Machine-learning estimates, not calculations

Compound, Method, Remark, Result
CuZn (110) in contact with fluorite-type BaF2 (110), ML-estimated r²SCAN+rVV10, this method failed a lab check: a work of adhesion's change between two substrates, reversible work per unit area to separate the interface into two free surfaces 0.38 J/m2
orthorhombic NiSi (001) on a cubic ErMg (100) substrate, ML-estimated r²SCAN+rVV10, -, work per unit area to separate the interface into two free surfaces 3.58 J/m2